Surrogate-model predictions for known or invented materials

When ordered Ba<sub>0.5</sub>Ca<sub>0.5</sub>NpO<sub>4</sub> (P2/c, no. 13) is calculated with ML-r2SCAN shifted to the HSE06 gap, the onset of direct absorption at 10 per μm is 3.82 eV. When ordered CaTe<sub>0.2</sub>Se<sub>0.8</sub> (I4/m, no. 87) is calculated with ML-r2SCAN+rVV10, the mean sound speed is 3.27 km/s.